crystal & space group & functional & remark & result \\
\hline
TiGe2Pt3C & Pm & ML-DFT-r2SCAN & - & reflectance (633 nm) 51 % \\
amorphous Co57Mg43 oxide & - & ML-r²SCAN with HSE06's shift & a learned potential made the glass; this method failed a lab check & refractive index at 633 nm 1.92 \\
Hf4NiBi2Pt3 & P-31m & ML-DFT-r2SCAN & - & interband ε2 (2 eV) 19 \\
Tl3VCr3AgF24 & Pm & ML-DFT-r2SCAN & - & cohesive energy 3.9 eV/atom \\
Hf2Ti2Nb2PdRh & P4mm & ML-DFT-r2SCAN & - & hydrostatic bulk modulus 157 GPa \\
Rb2LiSbCl6 & Fm-3m & ML-r²SCAN+rVV10 & - & net moment 0.00 μB/atom \\
Hf6Zr2Ni & Fm-3m & ML-DFT-r2SCAN & - & mean sound speed 2.1 km/s \\
NaInCl6 & R-3 & ML-r²SCAN shifted to the HSE06 gap & - & refractive index at 589 nm (across c) 1.8 \\